compound; space group; case; theory; result
Cs2CoF4 (cesium cobalt fluoride); I4/mmm, No. 139; -; ML-HSE06; electronic permittivity 2.37
ZnV2O6 (zinc vanadium oxide); P-1, No. 2; (110) surface; ML-r2SCAN; ionization potential 8.40 eV